## KCuMg3V3O12 (C2/c), at 300 K
ML-r²SCAN+U results
percentage of κ_lat carried by phonon coherences: 21.7

## La4MnNiSb4 (P-3m1)
ML-r²SCAN+rVV10 results
Im ε_inter at ħω = 0.75 eV: 12.6

## Sc2Ti2In (Immm)
ML-r2SCAN meta-GGA results
ratio of absorption cross-section to particle volume for a small sphere suspended in water at wavelengths of 400 to 700 nm: 16.9 μm²/μm³

## Sr3MgTi4O12 (Im-3)
ML-HSE06 hybrid DFT results
electronic contribution to the polarizability: 31.1 Å³ per formula unit

## Zn5Ge6TePdO22 (P4/nmm)
ML-r2SCAN meta-GGA results
specific heat at constant volume at 298 K: 0.471 J g⁻¹ K⁻¹

## 81TiO2·13.7Al2O3·5.4Nb2O5 glass
ML-r²SCAN+rVV10 results
remark: a learned potential made the glass
cation coordination number (mean): 5.44

## La2NiRh (Amm2)
ML-r2SCAN meta-GGA results
stiffness matrix element C33: 84 GPa

## TaRh2Pt4 (C2/m)
ML-r2SCAN meta-GGA results
perceptual lightness L*: 84.7

## Ta4Pd7Se17 (P3)
ML-r²SCAN+D4 results
Young's modulus E: 38.5 GPa

## CoAgGeAl (P4/mmm)
ML-r2SCAN meta-GGA results
reflectance at 550 nm: 50.8 %

## ordered Ba0.5Ca1.5Ga (P6/mmm)
ML-r2SCAN meta-GGA results
Im ε_inter at ħω = 1.25 eV: 21.8

## KLiCeO3 (P2_1/m)
ML-r2SCAN meta-GGA results
r2SCAN gap without SOC: 2.56 eV

## In0.125Al0.5625Ga0.3125N/Al0.0625Ga0.9375N interface on a (10−10) AlN substrate
ML-HSE06 with spin–orbit coupling results
estimated energy gap of Al0.0625Ga0.9375N: 3.49 eV

## AlRhSe3 (P222_1)
ML-r²SCAN+rVV10 and r²SCAN results
polaron binding energy for holes: 12.0 meV

## Sr3MgGa2Ge2S11 (P4mm)
ML-r²SCAN+rVV10 results
mean sound velocity v_m: 2.82 km/s

## SrCrZn2 (R-3m)
ML-r2SCAN meta-GGA results
highest plasma frequency ω_p in any direction: 4.18 eV